ML estimates:

Cr3 Nb2 Ru1 [P6$_3$/mmc, no. 194] was studied in ML-DFT-r2SCAN, where its rigidity modulus equals 72 GPa.
Ac1 Ag1 O8 Se2 [P2$_1$, no. 4] was studied in ML-r2SCAN+U, where its rigidity modulus equals 19 GPa.